Compound	Theory	Result
SrMoO₄(001)/ZnTe(100) heterojunction	ML-r2SCAN+rVV10 with HSE06 band edges	hole barrier from SrMoO₄ into ZnTe -4.14 eV
CoO(100)/KAgO(101) heterojunction	ML-r2SCAN+rVV10 with HSE06 band edges	hole barrier from CoO into KAgO 0.71 eV